Properties predicted by machine learning for possibly hypothetical materials (not simulated directly):

[ML-r²SCAN+rVV10 with HSE06 band edges] P4/mbm Ta3B2(100) on R3m MoS2(0001) (remark: this method failed a lab check): electron barrier = 0.6 eV